Estimates, from a fitted model

For each compound: ML-estimated room-temperature thermal conductivity [W/(m K)]; ML-estimated bulk modulus K [GPa]; ML-estimated Debye temperature [kelvin]; ML-estimated formation enthalpy [eV/at.]; ML-estimated volume per atom [Å^3]
Al₄CuGe₂WO₁₄ 3.93 128 560 -2.58 11.50
trigonal GdMnNbO₆ (P3̄1c) 2.56 155 460 -2.91 12.19
K₂CaBr₄ 1.27 16.8 170 -2.21 35.1
Ni₀.₂₅Mn₀.₇₅S 2.60 67 320 -0.85 17.60
CaSiP₂ 7.7 65 380 -0.83 21.2
monoclinic RbSmW₂O₈ (C2/c) 2.53 106 310 -2.70 13.90
LiY₀.₉₇Er₀.₀₃F₄ 5.3 82 430 -4.06 11.95
CsBS₃ 1.06 15.0 170 -0.86 25.8
CeV₄Bi₁₂ 1.49 55 150 -0.17 26.5
Zr₂Ge₆C₃Se₄S₅ 1.27 29.4 230 -0.48 21.7
LaOIrS2 3.59 108 270 -1.80 17.92
Zn₀.₈₉Hg₀.₁₁Se 2.54 62 250 -0.78 23.2
Tl₀.₇₅Cu₀.₀₈Ag₀.₁₂InTe₂ 0.404 24.8 150 -0.38 32.3
monoclinic Na₅InO₄ (P2₁/m) 4.31 54 400 -1.65 14.83
BeMnAs₂ 11.0 72 350 -0.30 16.06
RbLaTi₂O₆ 2.10 122 480 -3.33 12.78
CsSe3 0.61 12.0 130 -0.61 34.4
NbCoGe 7.4 204 470 -0.50 14.12
GeSrS2 1.62 42.3 260 -1.35 24.9
CdO₂H₀.₀₄₈Li₀.₁₉₂ 2.28 100 320 -0.97 12.57
SnCl4 1.25 8.1 130 -1.07 31.7
CdSn₂I₁₀ 0.406 11.5 110 -0.47 42.6
orthorhombic TbScS₃ (Pnma) 1.52 83 330 -2.27 21.0
Na₃Al₂Ga₆Si₆P₁₇ 6.5 75 410 -0.47 20.3
BiSe0.99Te0.01I 0.69 22.4 130 -0.35 32.2
Mg2Ge0.3Si0.7 (Fm-3m) 3.91 54 540 -0.28 21.4
SiTiInSSe₃ 0.80 29.3 210 -0.86 24.0
MgSnAs₀.₆₄P₁.₃₆ 4.40 60 310 -0.41 25.4
DyAgS2 (I-42d) 1.01 65 230 -1.49 22.2
Al₀.₈₅B₀.₁₅N 10.1 213 930 -1.53 10.01
cubic RbNdTi₂O₆ (Pm3̄m) 2.75 154 510 -3.32 12.40
Si₀.₉₄Au₀.₀₆ 19.4 97 500 -0.01 18.42